Estimates, from a fitted model

For each compound: ML-estimated hardness [GPa]; ML-estimated bulk modulus [GPa]; ML-estimated enthalpy of formation [eV/atom]; ML-estimated shear modulus [GPa]
F6FeK3 | 1.5 38.4 -2.91 17
Sm2Ge2Se7 | 2.5 43.5 -1.16 20
Pm-3m YCo3C | 6.5 162 -0.29 71
YbMnFeCoPt | 4.4 114 -0.42 51
Ti5SiB2 | 16 159 -0.72 120
Sc4Ir7 | 8.0 223 -0.70 90
HfNbTaVZrC5 | 28 258 -0.83 190
Cd3S | 0.72 49.0 -0.30 17
ZrTiFe | 6.1 125 -0.19 35
As2Ge0.995Pd0.005 | 2.1 32.7 -0.10 22
LuNb6As10 | 6.9 140 -0.71 80
KAl2Ag6F13 | 2.4 60 -2.32 18
EuCeAgS3 | 1.9 58 -1.89 29
Nd3NbV6Se6O34 | 4.5 56 -2.15 30
SrMg(SiO3)2 | 7.6 104 -3.33 67
Si2BrN3 | 9 53 -0.92 41